# Neural-network predictions for known or invented materials

When the GaN/In0.1875Al0.5Ga0.3125N heterojunction on Mg0.25Zn0.75O(10−10) is calculated with ML-HSE06 with spin–orbit coupling (remark: this method failed a lab check), the CBO (In0.1875Al0.5Ga0.3125N − GaN) is 0.04 eV.

We ran ML-r²SCAN+rVV10 with HSE06 band edges on the SiC(110) (F-43m)/BaTe2(112) (I4/mcm) heterojunction and found that its VBO (SiC − BaTe2) is -1.29 eV.

We ran ML-hybrid DFT (HSE06) on La2Nd2MgO7 [C2/c, no. 15] and found that its high-frequency dielectric constant is 4.00.

When WIr3 on AlGaSb2(001) is calculated with ML-DFT (r2SCAN), the interface energy per unit area is 0.82 J m-2.

We ran ML-DFT (r2SCAN) on NaUO2(AsO4) [P-1, no. 2] and found that its heat of formation is -2.42 eV atom⁻¹.

We ran ML-r²SCAN+rVV10 with HSE06 band edges on the Au(100) (Fm-3m)/Li2Te(111) (Fm-3m) interface, lattice match 2 (remark: this method failed a lab check) and found that its Ec − EF at the interface is 1.52 eV.

When ordered Li2CuSe0.5S0.5 [P-3m1, no. 164] is calculated with ML-hybrid DFT (HSE06), the predicted Eg is 1.42 eV.

We ran ML-DD-r²SCANH with spin-orbit coupling on Cs4Sc3NbTe5Se3 [P63/mmc, no. 194] and found that its predicted Eg is 1.13 eV.

When Ca5As2O2 [P4/mmm, no. 123] is calculated with ML-r²SCAN+rVV10, the εs is 20.4.

When glassy Ge-O-Sb (39 at.% O and 3 at.% Sb, balance Ge) is calculated with ML-r²SCAN+rVV10 (remark: a learned potential made the glass), the elastic modulus (E) is 66 GPa.

We ran ML-r²SCAN+rVV10 on glassy Ge-Si-O (cation ratio Ge:Si = 51:49) (remark: a learned potential made the glass) and found that its elastic modulus (E) is 55 GPa.

When Mg(0001) deposited on β-gallia-structured Ga2O3(100) is calculated with ML-r²SCAN+rVV10 with HSE06 band edges, the Ec − EF at the interface is -0.10 eV.

We ran ML-r²SCAN with HSE06 band edges on substitutional Li on the Hg site (Li_Hg) in Na2HgO2 [I4/mmm, no. 139] (in the growth that favours it most) (remark: further charges may be stable) and found that its formation energy ΔEf with the Fermi level at the center of the bandgap is 1.26 eV.

When SrCaYSbO6 [P-1, no. 2] is calculated with ML-DFT (r2SCAN), the heat of formation is -2.93 eV atom⁻¹.

We ran ML-r²SCAN+U+rVV10 on TiGe2F8 [C2/m, no. 12] and found that its heat of formation is -2.81 eV atom⁻¹.

When K4H6Co2O6(1 0 -2) [P21/c, no. 14] (from the bulk band edges) is calculated with ML-r²SCAN+U+rVV10, the valence band maximum below the vacuum level is 3.61 eV.